Machine-learning estimates for possibly hypothetical materials:

We ran ML-r2SCAN with HSE06 band edges on Br on O's site in Ba5SrO6 in C2/m (in the growth that favours it most) (remark: further charges may be stable) and found that its energy of formation for net charge +1 with the electron chemical potential at the VBM is -1.74 eV. We ran ML-r2SCAN with HSE06 band edges on antimony on the sulfur site (Sb$_\text{S}$) in rhombohedral Bi$_{2}$S$_{3}$ (bismuth trisulfide) in R$\bar{3}$c (optimal growth conditions for forming the defect) (remark: further charges may be stable) and found that its energy of formation for net charge +1 with the electron chemical potential at the VBM is 0.50 eV. When Cd vacancy in BaHgCd2Te4 in I-42m (in the growth that favours it most) is calculated with ML-r2SCAN+rVV10 with HSE06 band edges (remark: further charges may be stable), the energy of formation for net charge +1 with the electron chemical potential at the VBM is 1.29 eV. We ran ML-r2SCAN with HSE06 band edges on As on B's site in BAs in P63mc (in the growth that favours it most) (remark: further charges may be stable) and found that its energy of formation for net charge +1 with the electron chemical potential at the VBM is 2.82 eV. When zinc on the copper site (Zn$_\text{Cu}$) in orthorhombic CuGaSeS in I2$_{1}$2$_{1}$2$_{1}$ (optimal growth conditions for forming the defect) is calculated with ML-r2SCAN with HSE06 band edges (remark: further charges may be stable), the energy of formation for net charge +1 with the electron chemical potential at the VBM is -0.39 eV. We ran ML-r2SCAN with HSE06 band edges on chlorine on the sulfur site (Cl$_\text{S}$) in monoclinic KCu$_{4}$AsS$_{4}$ in P2$_{1}$ (optimal growth conditions for forming the defect) (remark: further charges may be stable) and found that its energy of formation for net charge +1 with the electron chemical potential at the VBM is 0.37 eV. When a hydrogen interstitial (H$_\text{i}$) in tetragonal SnO (stannous oxide) in P4/nmm (optimal growth conditions for forming the defect) is calculated with ML-r2SCAN+rVV10 with HSE06 band edges (remark: further charges may be stable), the energy of formation for net charge +1 with the electron chemical potential at the VBM is 1.81 eV. We ran ML-r2SCAN with HSE06 band edges on chlorine on the oxygen site (Cl$_\text{O}$) in hexagonal Bi$_{2}$Ge$_{3}$O$_{9}$ in P6$_{3}$/m (optimal growth conditions for forming the defect) (remark: further charges may be stable) and found that its energy of formation for net charge +1 with the electron chemical potential at the VBM is -1.00 eV. When aluminum on the zinc site (Al$_\text{Zn}$) in cubic ordered Cd$_{0.75}$Zn$_{0.25}$Te in P$\bar{4}$3m (optimal growth conditions for forming the defect) is calculated with ML-r2SCAN+rVV10 with HSE06 band edges (remark: further charges may be stable), the energy of formation for net charge +1 with the electron chemical potential at the VBM is -0.96 eV. When interstitial H in AlSiP in P3m1 (in the growth that favours it most) is calculated with ML-r2SCAN with HSE06 band edges (remark: further charges may be stable), the energy of formation for net charge +1 with the electron chemical potential at the VBM is 0.79 eV. When iodine on the tellurium site (I$_\text{Te}$) in tetragonal CuIn$_{3}$P$_{2}$Te$_{2}$ in P$\bar{4}$m2 (optimal growth conditions for forming the defect) is calculated with ML-r2SCAN+rVV10 with HSE06 band edges (remark: further charges may be stable), the energy of formation for net charge +1 with the electron chemical potential at the VBM is 0.35 eV. When Nb on Zr's site in ZrS2 in R-3m (in the growth that favours it most) is calculated with ML-r2SCAN+rVV10 with HSE06 band edges (remark: further charges may be stable), the energy of formation for net charge +1 with the electron chemical potential at the VBM is -0.26 eV. We ran ML-r2SCAN with HSE06 band edges on a hydrogen interstitial (H$_\text{i}$) in rhombohedral MgGaAsS in R3m (optimal growth conditions for forming the defect) (remark: further charges may be stable) and found that its energy of formation for net charge +1 with the electron chemical potential at the VBM is 0.80 eV. When C on N's site in YSi3N5 in P212121 (in the growth that favours it most) is calculated with ML-r2SCAN with HSE06 band edges (remark: further charges may be stable), the energy of formation for net charge +1 with the electron chemical potential at the VBM is 1.42 eV. We ran ML-r2SCAN+rVV10 with HSE06 band edges on interstitial Sb in InGa7Sb4P4 in I-42d (in the growth that favours it most) (remark: further charges may be stable) and found that its energy of formation for net charge +1 with the electron chemical potential at the VBM is 3.16 eV. When Cr on Ti's site in Na4CrTi3S8 in R3m (in the growth that favours it most) is calculated with ML-r2SCAN+rVV10 with HSE06 band edges (remark: further charges may be stable), the energy of formation for net charge +1 with the electron chemical potential at the VBM is -0.02 eV. When a vacant calcium site (Va$_\text{Ca}$) in rhombohedral CaGe(BO$_{3}$)$_{2}$ in R$\bar{3}$ (optimal growth conditions for forming the defect) is calculated with ML-r2SCAN with HSE06 band edges (remark: further charges may be stable), the energy of formation for net charge +1 with the electron chemical potential at the VBM is 4.40 eV. We ran ML-r2SCAN with HSE06 band edges on a hydrogen interstitial (H$_\text{i}$) in orthorhombic BaCO$_{3}$ (barium carbonate) in Pnma (optimal growth conditions for forming the defect) (remark: further charges may be stable) and found that its energy of formation for net charge +1 with the electron chemical potential at the VBM is -1.41 eV. We ran ML-r2SCAN+rVV10 with HSE06 band edges on oxygen on the sulfur site (O$_\text{S}$) in orthorhombic Ca$_{4}$MgS$_{5}$ in Immm (optimal growth conditions for forming the defect) (remark: further charges may be stable) and found that its energy of formation for net charge +1 with the electron chemical potential at the VBM is 0.96 eV. When a sulfur-on-beryllium antisite (S$_\text{Be}$) in monoclinic CdBe$_{2}$S$_{3}$ in Cc (optimal growth conditions for forming the defect) is calculated with ML-r2SCAN with HSE06 band edges (remark: further charges may be stable), the energy of formation for net charge +1 with the electron chemical potential at the VBM is 1.52 eV. We ran ML-r2SCAN with HSE06 band edges on germanium on the indium site (Ge$_\text{In}$) in orthorhombic Y$_{3}$InO$_{6}$ in Cmc2$_{1}$ (optimal growth conditions for forming the defect) (remark: further charges may be stable) and found that its energy of formation for net charge +1 with the electron chemical potential at the VBM is -2.82 eV. When a hydrogen interstitial (H$_\text{i}$) in hexagonal Ca$_{2}$CuZn$_{2}$P$_{3}$ in P6$_{3}$/mmc (optimal growth conditions for forming the defect) is calculated with ML-r2SCAN with HSE06 band edges (remark: further charges may be stable), the energy of formation for net charge +1 with the electron chemical potential at the VBM is 1.67 eV. When a hydrogen interstitial (H$_\text{i}$) in monoclinic CdV$_{2}$O$_{6}$ (cadmium metavanadate) in C2/m (optimal growth conditions for forming the defect) is calculated with ML-r2SCAN with HSE06 band edges (remark: further charges may be stable), the energy of formation for net charge +1 with the electron chemical potential at the VBM is -2.14 eV. When potassium on the barium site (K$_\text{Ba}$) in trigonal BaMg$_{2}$Bi$_{2}$ in P$\bar{3}$m1 (optimal growth conditions for forming the defect) is calculated with ML-r2SCAN+rVV10 with HSE06 band edges (remark: further charges may be stable), the energy of formation for net charge +1 with the electron chemical potential at the VBM is 1.16 eV. We ran ML-r2SCAN with HSE06 band edges on a hydrogen interstitial (H$_\text{i}$) in monoclinic PdP$_{2}$ (palladium diphosphide) in C2/c (optimal growth conditions for forming the defect) (remark: further charges may be stable) and found that its energy of formation for net charge +1 with the electron chemical potential at the VBM is 0.76 eV. When Te on F's site in RhF3 in R-3c (in the growth that favours it most) is calculated with ML-r2SCAN with HSE06 band edges (remark: further charges may be stable), the energy of formation for net charge +1 with the electron chemical potential at the VBM is 0.96 eV. When hafnium on the yttrium site (Hf$_\text{Y}$) in rhombohedral SrYAsSe in R3m (optimal growth conditions for forming the defect) is calculated with ML-r2SCAN+rVV10 with HSE06 band edges (remark: further charges may be stable), the energy of formation for net charge +1 with the electron chemical potential at the VBM is -0.60 eV. We ran ML-r2SCAN with HSE06 band edges on a vacant arsenic site (Va$_\text{As}$) in rhombohedral BaZnAsF in R3 (optimal growth conditions for forming the defect) (remark: further charges may be stable) and found that its energy of formation for net charge +1 with the electron chemical potential at the VBM is 0.77 eV. When a hydrogen interstitial (H$_\text{i}$) in monoclinic Bi$_{10}$Mo$_{3}$O$_{24}$ in C2 (optimal growth conditions for forming the defect) is calculated with ML-r2SCAN with HSE06 band edges (remark: further charges may be stable), the energy of formation for net charge +1 with the electron chemical potential at the VBM is -1.81 eV. When N on S's site in Cs2Ni3S4 in P63/mmc (in the growth that favours it most) is calculated with ML-r2SCAN+rVV10 with HSE06 band edges (remark: further charges may be stable), the energy of formation for net charge +1 with the electron chemical potential at the VBM is 1.72 eV. When an aluminum-on-mercury antisite (Al$_\text{Hg}$) in monoclinic AgHg$_{2}$AlSe$_{4}$ in P2$_{1}$/c (optimal growth conditions for forming the defect) is calculated with ML-r2SCAN+rVV10 with HSE06 band edges (remark: further charges may be stable), the energy of formation for net charge +1 with the electron chemical potential at the VBM is -0.62 eV. When V on Ga's site in GaIn3P4 in P321 (in the growth that favours it most) is calculated with ML-r2SCAN with HSE06 band edges (remark: further charges may be stable), the energy of formation for net charge +1 with the electron chemical potential at the VBM is 1.13 eV.